Machine-learning estimates, not calculations

[ML-estimated HSE06 hybrid DFT] bixbyite In2O3, Ga–Cu complex (Ga_O–Cu_i): Eb (Ga_O^{-} + Cu_i^{+} ⇌ (Ga_O–Cu_i)^{0}, > 0 is attractive) = 1.1 eV
[surrogate HSE06 hybrid DFT] ordered Hf0.5Zr0.5O2 (Pc), La–Sc complex (LaHf–ScHf), modeled as an ordered alloy: Eb (La_Hf^{+} + Sc_Hf^{+} ⇌ (La_Hf–Sc_Hf)^{2+}, > 0 is attractive) = 1.01 eV